| crystal | symmetry | functional | magnetization M [Bohr magnetons per atom] |
|---|---|---|---|
| CeZr₂TiO₈ | Pnma | ML-r2SCAN | 0.000 |
| K₄HfTe₄ | P4₂/nmc | ML-r2SCAN+rVV10 | 0.000 |
| Ga₄Ge₃O₁₂ | P2₁2₁2 | ML-r2SCAN | 0.000 |
| Cs2Au2CdAs2 | Ibam | ML-r2SCAN | 0.000 |